Values estimated by a neural network for real and hypothetical materials.

ML-r2SCAN run on LaMg4Ag2Ge2Pd6 (P4/mmm) finished: compression modulus = 101 GPa